Rough figures, taken from calculations and perturbed at random.

For reference, the approximate PBE0 transition level above valence band (+3/+2) for the Mg-N pair (Mg(Hf)–N(O)) in monoclinic HfO2 (remark: Mg_Hf–N_O(+3) has rearranged away from the named sites) is about 0.87 eV.
The short answer is that the approximate r2SCAN+rVV10 work of separation for the CdZnTe2(001) [P-4m2] [zincblende (100)]/Ba2SnO4(001) [I4/mmm] interface is 0.82 J/m².
In the approximate DFT-r2SCAN description of the S-Ti pair (S(O)–Ti(Hf)) in monoclinic HfO2, the transition level above valence band (+4/+2) is 1.13 eV.
Within the approximate DFT-HSE06 approximation, the metastable transition level below conduction band (-1/-2) for the Zr-vacancy pair (Zr(La)–V(O)) in A-La2O3 takes the value 0.2 eV.
The value we adopt for the approximate DFT-r2SCAN lowest energy found relative to the nearest pair (charge +2, 5.23 Å apart) of the F-Ge pair (F(O)–Ge(Y)) in C-type Y2O3 is 0.5 eV.
What does approximate DFT-HSE06 give for the metastable transition level below conduction band (0/-1) of O on N's site next to interstitial N in wurtzite AlN (P63mc)? about 1.54 eV.
Q: What is the approximate r2SCAN+rVV10 with HSE06 band edges valence offset (film less substrate) for the TiO2(101) [P4_2/mnm]/BaMoO4(101) [I4_1/a] interface? A: about 1.46 eV.
For F migration by the vacancy mechanism in SiO2 (P3221, α-quartz, on O's site, paired with a vacancy of O, charge +1) (remark: r2SCAN's barrier changed by +0.31 eV from the smaller supercell to the larger, so it may not be converged in the cell's size; The r2SCAN search in 72 sites also met a path whose top is at only about 4.1 eV; At the highest saddle the closed shell isn't the lowest electronic state), the top of the highest hop in which the guest moves expected from approximate DFT-HSE06 is about 4.5 eV.
The predicted transition level above valence band (+2/+1) for Zn on Sn's site next to a vacancy of O in rutile SnO2 (P42/mnm), using approximate PBE0, is 0.39 eV.
Based on approximate DFT-r2SCAN, the segregation energy (from the interior of In0.5Al0.5As) for Sc in place of Al, Ga or In at the interface of In0.5Al0.5As on In0.5Ga0.5As(001) (0.72×10¹⁴ per cm²) is estimated at about 0.0 eV.
The short answer is that the approximate DFT-HSE06 binding energy (positive if they attract) (between neutral defects) for the La-Zr pair (La(Hf)–Zr(Hf)) in monoclinic HfO2 is -0.3 eV.
We consider boron replacing silicon at site 4 (surrounded by 3 Ti and 3 Si) in atomic plane 2 of sample 14 of an amorphous Ti0.50Si0.50 contact on silicon, for which the approximate HSE06 (Ansatz, unrelaxed) shift of the electron barrier is 0.03 eV.
